Properties predicted by machine learning for possibly hypothetical materials

interface between crystalline NbZnN2 and a-ZrO2, with 7 O/nm² at the interface / ML-r2SCAN (remark: a learned potential made the glass) / unrelaxed work of separation 4.13 J/m²